Crystal; Symmetry; Functional; Shear elastic modulus [GPa]
C12H10Cl2BaBi4O2; P2/c; ML-r2SCAN+rVV10; 13.4
Li2Sm2Si3; Cmcm; ML-r2SCAN; 58
F₂Zr₂C₃O; C2/m, #12; ML-r2SCAN; 57
K2MoBr6; I4/m; ML-r2SCAN+U+rVV10; 7.6
MgSc2Al3Ge3Rh4; R3m; ML-r2SCAN; 53
LiMgMoN₃; Cc, #9; ML-r2SCAN; 44.7
Nb3CoIr4; P4/mmm; ML-r2SCAN; 121
Ca₄Ac₉Y₃S₁₆; Pmmm, #47; ML-r2SCAN; 40.0